1. AuBa2Se (space group Cm), neutral Se-site vacancy (VSe), Se-rich limit: ML-r2SCAN defect formation enthalpy ΔH_f 4.55 eV
2. CdB2S4 (space group I-4), neutral S-site vacancy (VS), S-rich limit: ML-r2SCAN+rVV10 defect formation enthalpy ΔH_f 3.15 eV
3. OsPuB4 (space group C2/m), neutral Pu-site vacancy (VPu), Pu-rich limit: ML-r2SCAN defect formation enthalpy ΔH_f 3.99 eV
4. Sc2Ge2O7 (space group C2/c), neutral O vacancy, O-rich: ML-r2SCAN defect formation enthalpy ΔH_f 3.36 eV